Estimated by a model fitted to DFT

Pm-3m HfIr3(100) on Pm-3m KTaO3(100)
functional: ML-r2SCAN+rVV10
remark: this method failed a lab check: work of separation
work of separation W_sep: 1.13 J m⁻²

niobium nitride (10-11) [P-6m2]/hafnium triselenide (10-1) [P21/m] junction
functional: ML-r2SCAN+rVV10
remark: this method failed a lab check: work of separation
work of separation W_sep: 2.92 J m⁻²

R-3 CaPtF6(12-32) on F-43m BP(110)
functional: ML-r2SCAN+rVV10
work of separation W_sep: 0.72 J m⁻²

NbRu (111) [P4/mmm]/aluminum phosphide (111)B [F-43m] junction
functional: ML-r2SCAN+rVV10
remark: this method failed a lab check: work of separation
work of separation W_sep: 3.47 J m⁻²

HoHg (111) [Pm-3m]/xenon (100) [Fm-3m] junction
functional: ML-r2SCAN+rVV10
remark: this method failed a lab check: work of separation
work of separation W_sep: 0.47 J m⁻²

Hf3Si2 (100) [P4/mbm]/platinum(II) sulfide (001) [P42/mmc] junction
functional: ML-r2SCAN+rVV10
remark: this method failed a lab check: work of separation
work of separation W_sep: 2.82 J m⁻²

Fm-3m Pb(100) on I4/mmm Pr2O2Te(101)
functional: ML-r2SCAN+rVV10
remark: this method failed a lab check: work of separation
work of separation W_sep: 0.58 J m⁻²

tin diselenide (0001) [P-3m1]/KHgF3 (100) [Pm-3m] junction
functional: ML-r2SCAN+rVV10
work of separation W_sep: 0.44 J m⁻²

P6/mmm ScB2(11-20) on Pm-3m TmAu(100)
functional: ML-r2SCAN+rVV10
work of separation W_sep: 3.07 J m⁻²

Ni5Ge3 (100) [C2]/tin dioxide (110) [P42/mnm] junction
functional: ML-r2SCAN+rVV10
remark: this method failed a lab check: work of separation
work of separation W_sep: 2.05 J m⁻²

germanium (100) [Fd-3m]/K2HgO2 (001) [I4/mmm] junction
functional: ML-r2SCAN+rVV10
work of separation W_sep: 0.71 J m⁻²

ruthenium aluminide (100) [Pm-3m]/NdCd (110) [Pm-3m] junction
functional: ML-r2SCAN+rVV10
work of separation W_sep: 4.15 J m⁻²

Pd3Sn (100) [Pm-3m]/niobium phosphide (103) [I41md] junction
functional: ML-r2SCAN+rVV10
work of separation W_sep: 3.33 J m⁻²

magnesium tetraboride (100) [Pnma]/zinc telluride (111)B [F-43m] junction
functional: ML-r2SCAN+rVV10
work of separation W_sep: 0.81 J m⁻²

aluminum phosphide (110) [F-43m]/palladium tetrafluoride (100) [Fdd2] junction
functional: ML-r2SCAN+rVV10
work of separation W_sep: 4.08 J m⁻²

tantalum(V) nitride (011) (pseudobrookite type) covered by platinum (001)
functional: ML-r2SCAN+rVV10
remark: this method failed its lab check
work of separation W_sep: 2.33 J m⁻²

yttrium oxyfluoride (0001) [R-3m]/molybdenum diselenide (0001) [P63/mmc] junction
functional: ML-r2SCAN+rVV10
work of separation W_sep: 0.3 J m⁻²

niobium ditelluride (20-1) [C2/m]/silicon ditelluride (0001) [P-3m1] junction
functional: ML-r2SCAN+rVV10
work of separation W_sep: 0.38 J m⁻²

niobium pentoxide (100) [C2/c]/Zn2PN3 (100) [Cmc21] junction
functional: ML-r2SCAN+rVV10
work of separation W_sep: 1.75 J m⁻²

dysprosium oxide (110) [Ia-3]/CuBS2 (101) [I-42d] junction
functional: ML-r2SCAN+rVV10
work of separation W_sep: 1.3 J m⁻²

YGe (111) [Cmcm]/yttrium hexaboride (110) [Pm-3m] junction
functional: ML-r2SCAN+rVV10
work of separation W_sep: 2.33 J m⁻²

ditantalum silicide (112) (CuAl2 type) covered by scandium (0001)
functional: ML-r2SCAN+rVV10
remark: this method has passed no lab check, and failed one on pairs that react
work of separation W_sep: 3.78 J m⁻²

Pmmn RuB2(001) on P3221 SiO2(10-11)
functional: ML-r2SCAN+rVV10
remark: this method failed a lab check: work of separation
work of separation W_sep: 2.14 J m⁻²

TbMg (100) [Pm-3m]/Zr3Al3C5 (0001) [P63/mmc] junction
functional: ML-r2SCAN+rVV10
work of separation W_sep: 2.59 J m⁻²